Machine-learning estimates, not calculations

Formula; Functional; Remark; Result
Mg(0001) coating on Ta3N5(110); ML-estimated r2SCAN+rVV10; this method failed its lab check; interfacial cleavage energy 1.14 J/m2
hexagonal Hf3Al3C5(0001)/tetragonal CuAl2(101) stack; ML-estimated r2SCAN+rVV10; -; work of separation (WoS) 2.27 J/m2